Machine-learning estimates, not calculations

Task: estimate the ML-predicted r2SCAN+rVV10 result for a film of cubic KBr(110) on rhombohedral LaAlO3(11-20).
Answer: separation work 0.4 J/m^2